Machine-learning estimates, not calculations

compound & symmetry & case & functional & remark & result \\
\hline
diamond cubic Si & - & defect pair of Cl at an interstitial site and F at an interstitial site & estimated hybrid DFT (HSE06) & - & pair binding energy (energy released on pairing) for Cl_i^• + F_i′ ⇌ (Cl_i–F_i)^× 1.34 eV \\
ferroelectric orthorhombic HfO2 & - & defect pair of an I-for-O substitution and a Sn-for-Hf substitution & ML-hybrid DFT (HSE06) & - & pair binding energy (energy released on pairing) for I_O^• + Sn_Hf′′ ⇌ (I_O–Sn_Hf)′ 1.07 eV \\
zinc blende GaAs & - & defect pair of an Al-for-Ga substitution and an O-for-As substitution & surrogate hybrid DFT (HSE06) & - & pair binding energy (energy released on pairing) for neutral pair from neutral constituents 0.45 eV \\
wurtzite GaN & P63mc & defect pair of a Cl-for-N substitution and a S-for-N substitution & ML-predicted hybrid DFT (HSE06) & shallow levels aren't counted & (1+/3+) defect level above the top of the valence band 2.62 eV \\
bixbyite Y2O3 & - & Hf_i diffusion, q=0 & estimated DFT (r2SCAN) & - & migration barrier 1.72 eV \\
2H-MoS2 & P63/mmc & defect pair of a Ga-for-S substitution and the S vacancy & ML-estimated hybrid DFT (HSE06) & shallow levels aren't counted & (2-/1-) defect level above the top of the valence band 1.23 eV \\
corundum (Al2O3) & - & defect pair of a Cl-for-O substitution and Li at an interstitial site & ML-estimated hybrid DFT (HSE06) & - & pair binding energy (energy released on pairing) for Cl_O^• + Li_i^• ⇌ (Cl_O–Li_i)^•• -0.19 eV \\
zircon-type ZrSiO4 & - & Ga_i diffusion, q=+1 & ML-DFT (r2SCAN) & - & migration barrier 0.22 eV \\
4H-SiC & P63mc & defect pair of a C antisite on the Si site and a Te-for-Si substitution & ML-hybrid DFT (HSE06) & - & pair binding energy (energy released on pairing) for C_Si^× + Te_Si^•• ⇌ (C_Si–Te_Si)^•• 0.18 eV \\
zinc blende InP & - & defect pair of a C-for-In substitution and a S-for-P substitution & estimated hybrid DFT (HSE06) & - & pair binding energy (energy released on pairing) for C_In′ + S_P^• ⇌ (C_In–S_P)^× 1.16 eV \\
bixbyite In2O3 & Ia-3 & defect pair of the In vacancy and Mn at an interstitial site & ML-estimated hybrid DFT (HSE06) & shallow levels aren't counted & acceptor ionization energy (1-/0) 2.1 eV \\
tungstenite (WS2) & P63/mmc & defect pair of a Mn-for-W substitution and Co at an interstitial site & estimated hybrid DFT (HSE06) & - & pair binding energy (energy released on pairing) for Mn_W′ + Co_i^• ⇌ (Mn_W–Co_i)^× 0.8 eV \\
rock salt MgO & - & defect pair of the O vacancy and the O vacancy & ML-predicted hybrid DFT (HSE06) & shallow levels aren't counted & (3+/4+) defect level above the top of the valence band 1.9 eV \\
2H-WSe2 & - & defect pair of a B-for-W substitution and a F-for-Se substitution & ML-hybrid DFT (HSE06) & - & pair binding energy (energy released on pairing) for B_W′ + F_Se^• ⇌ (B_W–F_Se)^× 1.02 eV \\
ordered ferroelectric Hf0.5Zr0.5O2 & - & Cu_i diffusion, q=-1 & estimated hybrid DFT (HSE06) & - & migration barrier 1.31 eV \\
wurtzite AlN & - & defect pair of a Li-for-Al substitution and a P-for-N substitution & estimated hybrid DFT (HSE06) & - & pair binding energy (energy released on pairing) for Fermi energy at mid-gap 0.38 eV \\
B4 ZnO & - & defect pair of a Li-for-Zn substitution and Cr at an interstitial site & ML-estimated hybrid DFT (HSE06) & - & pair binding energy (energy released on pairing) for Li_Zn′ + Cr_i^• ⇌ (Li_Zn–Cr_i)^× 1.08 eV \\
zircon-type HfSiO4 & - & migration of the P_O–V_O pair, q=+1 & ML-predicted hybrid DFT (HSE06) & - & migration barrier 2.56 eV \\
zinc blende AlAs & - & defect pair of a Sr-for-Al substitution and Cr at an interstitial site & ML-hybrid DFT (HSE06) & - & pair binding energy (energy released on pairing) for Sr_Al^× + Cr_i^• ⇌ (Sr_Al–Cr_i)^• 1.01 eV \\
zinc blende ZnS & - & Sb_i diffusion, q=+3 & ML-predicted DFT (r2SCAN) & - & migration barrier 1.27 eV \\
BAs & F-43m & Pd migration by the interstitial mechanism, zinc-blende, charge 0 & surrogate DFT (r2SCAN) & - & migration barrier 1.09 eV \\
rutile GeO2 & P42/mnm & defect pair of a Be-for-Ge substitution and a Ti-for-Ge substitution & surrogate hybrid DFT (HSE06) & shallow levels aren't counted & (0/1+) defect level above the top of the valence band 0.24 eV \\
hexagonal La2O3 & P-3m1 & defect pair of a F-for-O substitution and Na at an interstitial site & surrogate hybrid DFT (HSE06) & - & pair binding energy (energy released on pairing) for F_O′ + Na_i^• ⇌ (F_O–Na_i)^× 0.43 eV \\
wurtzite BeO & P63mc & defect pair of a Ca-for-Be substitution and a Zr-for-Be substitution & ML-predicted hybrid DFT (HSE06) & - & pair binding energy (energy released on pairing) for Ca_Be^× + Zr_Be^•• ⇌ (Ca_Be–Zr_Be)^•• 0.28 eV \\
C & Fd-3m & N on C's site next to interstitial Ni & ML-hybrid DFT (HSE06) & - & pair binding energy (energy released on pairing) for N_C^• + Ni_i^× ⇌ (N_C–Ni_i)^• 0.85 eV \\
m-ZrO2 & - & defect pair of a Ga-for-O substitution and an O interstitial & surrogate hybrid DFT (HSE06) & shallow levels aren't counted & (4-/3-) defect level above the top of the valence band 4.76 eV \\
hcp Co & - & migration of the N_Co–V_Co pair & estimated DFT (r2SCAN) & - & migration barrier 0.99 eV \\
SrTiO3 & I4/mcm & Zr migration by the interstitial mechanism, tetragonal, charge +2 & ML-DFT (r2SCAN) & - & migration barrier 1.86 eV \\
CuAu-I ordered InGaAs2 & P-4m2 & P on Ga's site next to Sn on Ga's site, an ordered alloy & ML-estimated hybrid DFT (HSE06) & - & pair binding energy (energy released on pairing) for P_Ga^•• + Sn_Ga^• ⇌ (P_Ga–Sn_Ga)^••• -0.53 eV \\
rhombohedral LaAlO3 & - & Fe_i diffusion, q=+1 & surrogate hybrid DFT (HSE06) & - & migration barrier 1.84 eV \\
α-quartz SiO2 & P3221 & defect pair of a Sr-for-Si substitution and Cr at an interstitial site & estimated hybrid DFT (HSE06) & shallow levels aren't counted & (1+/2+) defect level above the top of the valence band 0.66 eV \\
beta-Ga2O3 & C2/m & Re on Ga's site next to a vacancy of O & ML-estimated hybrid DFT (HSE06) & - & pair binding energy (energy released on pairing) for Re_Ga^•• + V_O^•• ⇌ (Re_Ga–V_O)^•••• -1.34 eV \\